# Output of a DFT surrogate for real and hypothetical materials (not first-principles results)

We ran ML-HSE06 hybrid DFT on Ni2MoSnO6 (R3) and found that its estimated minimum direct band gap is 1.62 eV.
When Zr2RuNi (P4/mmm) is calculated with ML-r2SCAN meta-GGA, the ε_2^inter(1.5 eV) is 22.4.
We ran ML-r2SCAN meta-GGA on Na2SrSe2 (Cmc2_1) and found that its largest electromechanical coupling k_t² is 1.62 %.
When substitutional Sn on the Ge site in GeS (Pnma) (at the chemical potential limit most favorable to the defect) is calculated with ML-r²SCAN+rVV10 with HSE06 band edges (remark: further charges may be stable), the defect formation energy ΔH_D,q (q = +1, E_F = E_V) is 0.67 eV.
When Sr2Ge2As2P (C2/m) is calculated with ML-r²SCAN+rVV10, the cohesive energy E_c including the spin-orbit interaction is 3.83 eV per atom.
When AcO (Fm-3m) is calculated with ML-r²SCAN+U, the CIE 1976 lightness is 84.5.
When ZrFe4Si8 (I4/mmm) is calculated with ML-r2SCAN meta-GGA, the phonon zero-point energy E_ZP is 54.5 meV per atom.
When Zr2Si2AsS (Immm) is calculated with ML-r²SCAN+rVV10, the spectral position of the reflectivity minimum is 609 nm.
We ran ML-r2SCAN meta-GGA on K2Sn(CrO4)2 (R-3m) and found that its estimated minimum vertical band gap in the presence of SOC is 1.59 eV.
When CoRhPtZn (Pmmm) is calculated with ML-r2SCAN meta-GGA, the v_F,rms is 5.67 ×10⁵ m/s.
We ran ML-r2SCAN meta-GGA on Nb7Al5Zn28Ga2Pt35 (P-3) and found that its bulk resistivity × electron mean free path is 26.3 ×10⁻¹⁶ Ω m².
We ran ML-r2SCAN meta-GGA on C12H12CaCl2Si6 (P-1) and found that its r2SCAN-calculated gap in the absence of spin-orbit effects is 3.77 eV.